We used a machine-learned model to estimate what the named method would give for every value below; these are not calculations or measurements. Some random noise has been added.

In estimated r2SCAN, the relaxed separation work (lower of the values for leaving the impurity on the film or on the substrate) associated with a layer of Cu(001) on a substrate of Sr-ended SrMoO3(001) (cubic perovskite structure) with 8.9e14 atoms/cm² of H sandwiched between them (remark: not checked against measurements) is 0.8 J/m2.
With the estimated r2SCAN+rVV10 functional, the interfacial work of separation (both surfaces relaxed, impurity retained by the one that binds it more strongly) for Bi(0001) deposited over 1/2 ML of O on Mo-ended cubic perovskite-type SrMoO3(001) (remark: this method has passed no lab check, and failed one on pairs that react) works out to 0.59 J/m2.
When Ta(110) on Sc2O3(110) (bixbyite structure) with an amount of Cl equivalent to 1/4 ML trapped beneath the film (remark: not checked against measurements) is treated with estimated r2SCAN, the work of separation (relaxed, with the impurity staying on whichever surface gives the lower energy) is 0.95 J/m².
For the interfacial work of separation (both surfaces relaxed, impurity retained by the one that binds it more strongly) of an interface holding an amount of O equivalent to 0.92 ML between Mo(110) and matlockite-type LaOCl(001) (remark: this method failed a lab check: a work of adhesion's change between two substrates), estimated r2SCAN+rVV10 yields 0.4 J/m2.
